Rough figures, taken from calculations and perturbed at random

[approximate HSE06] monoclinic HfO2, C_O-Sn_Hf pair (remark: the host may rearrange around C_O–Sn_Hf(+6); C_O–Sn_Hf(+6) may not be converged): transition level above valence band (+6/+4) = 1.5 eV
[approximate HSE06] bixbyite In2O3, Si_In-O_i complex: association energy for Si_In(+1) + O_i(+2) → Si_In–O_i(+3) = 0.16 eV
[approximate HSE06] tetragonal SrTiO3 (space group I4/mcm), empty Ti lattice site and La on the Sr sublattice side by side (remark: sensitive to the host's soft mode; the perfect host can distort, which the reference lacks; the host may rearrange around La_Sr–v_Ti(0); La_Sr–v_Ti can rearrange into a lower defect; the host may rearrange around v_Ti(0); v_Ti can rearrange into a lower defect): binding energy (positive if they attract) (between neutral defects) = 1.86 eV
[approximate HSE06] corundum (Al2O3), substitutional Ca on the Al site and a vacancy left by a missing O atom side by side: transition level above valence band (+2/+1) = 0.75 eV
[approximate HSE06] 3C-SiC, Al on the Si site next to a vacant Si site (remark: Al_Si–v_Si(-1) can rearrange into a lower defect; Al_Si–v_Si can rearrange into a lower defect): E(-1/-2) − E_VBM = 1.56 eV
[approximate HSE06] SiGe, ordered as zinc blende (the real alloy is random), Sn on Ge's site next to interstitial F (remark: Sn_Ge(0) can rearrange into a lower defect; F_i(+1) can rearrange into a lower defect; F_i can rearrange into a lower defect): binding energy for Sn_Ge(0) + F_i(+1) → Sn_Ge–F_i(+1) = 0.16 eV
[approximate HSE06] diamond cubic Si, Sb substituting for Si and Au at a site normally held by Si on neighbouring sites (remark: at or just beyond a band edge in HSE06): location of ε(-1/-2) above the valence band edge = 1.37 eV
[approximate HSE06] rutile TiO2, empty O lattice site with the Al-on-Ti substitution as its nearest neighbour (remark: sensitive to the host's soft mode): energy gain upon Al_Ti(-1) + v_O(+1) → Al_Ti–v_O(0) = 0.26 eV
[approximate HSE06] wurtzite GaN, complex of B at a Ga site and Ge on the Ga site: energy lowering upon pairing, B_Ga(0) + Ge_Ga(+1) → B_Ga–Ge_Ga(+1) = -0.51 eV
[approximate HSE06] zinc-blende ZnTe, single P atom replacing Te in the first coordination shell of one H atom in an interstitial position: neutral binding energy = 3.21 eV
[approximate r2SCAN] ZrO2 (space group P21/c), interstitial Sn atoms in charge state 0, monoclinic: energy barrier for diffusion (excluding formation) (along [1 0 1]) = 2.75 eV
[approximate HSE06] HfZrO4 (space group Pc), nearest-neighbor pair of a Sc_Hf substitution and nitrogen substituting for oxygen, an ordered alloy: transition level above valence band (0/-2) = 2.02 eV
[approximate HSE06] β-Si3N4 (space group P63/m), substitutional C on the Si sublattice beside a C_N substitution: binding energy in the neutral charge state = 0.85 eV
[approximate HSE06] InGaZnO4 (space group P2/m), aluminum at a zinc site next to an oxygen interstitial, an ordered alloy: binding energy (positive if they attract) (between neutral defects) = 0.44 eV
[approximate HSE06] diamond-cubic Ge, nearest-neighbour configuration of an interstitial H atom and a single Ge vacancy: neutral-state association energy = 1.65 eV
[approximate HSE06] 2H-MoS2, nearest-neighbor pair of a vacant Mo site and substitutional C on the S sublattice (remark: C_S–v_Mo(-2) can rearrange into a lower defect; C_S–v_Mo can rearrange into a lower defect): energy lowering upon pairing, C_S(-1) + v_Mo(-1) → C_S–v_Mo(-2) = 1.34 eV
[approximate r2SCAN] fcc Al, Si_Al-V_Al pair: kinetic barrier to long-range diffusion (in all three dimensions) = 1.17 eV
[approximate HSE06] zircon, ZrSiO4, first-neighbour pair formed by F substituting for O and F at a site normally held by O: pair binding energy at total charge +2 = -0.23 eV
[approximate HSE06] β-Ga2O3, substitutional Li on the Ga site adjacent to Zn on the Ga sublattice: neutral complex dissociation energy = 1.22 eV
[approximate HSE06] BeO (space group P63mc), vacancy-mediated F_O (V_O partner) in charge state +3, wurtzite (remark: The guest and the vacancy have formal charges of one sign, so they may repel, and be kept together only by the definition): hopping barrier for long-range diffusion (within the (0 0 1) plane) = 2.6 eV
[approximate HSE06] C-type Y2O3, single Ge atom replacing Y paired with one Al atom in place of a host Y atom at nearest-neighbour distance (remark: the host may rearrange around Al_Y–Ge_Y(+3)): binding energy (attraction positive) for Al_Y(+2) + Ge_Y(+1) → Al_Y–Ge_Y(+3) = 0.59 eV
[approximate HSE06] 2H-AlN, substitutional Li on the Al sublattice paired with S on the N site: binding energy (positive if they attract) (Li_Al(-2) + S_N(+1) → Li_Al–S_N(-1)) = 2.54 eV
[approximate HSE06] HfSiO4 (space group I41/amd), P_Si-Ti_Hf pair: pair binding energy at total charge -2 = -0.07 eV
[approximate HSE06] h-BN (space group P63/mmc), N_B-N_B pair: complex binding energy, N_B(0) + N_B(+1) → N_B–N_B(+1) = 0.01 eV